In0.75Ga0.25As0.6875P0.3125/In0.25Al0.0625Ga0.6875As on InP(001); ML-HSE06 with spin–orbit coupling (remark: this method failed a lab check); hole barrier from the first layer into the second -0.15 eV
amorphous Y44Al34Si22 oxide; an ML model of a learned potential; density 3.90 g/cm³
TaP(001)/CuInSe₂(101) interface; ML-r²SCAN+rVV10 (remark: this method failed a lab check); work of separation 2.80 J/m²
In₀.₁₂₅Ga₀.₈₇₅As₀.₁₂₅Sb₀.₈₇₅/AlSb heterostructure on ZnTe(001); ML-HSE06 with spin–orbit coupling (remark: this method failed a lab check); electron barrier from the first layer into the second 0.58 eV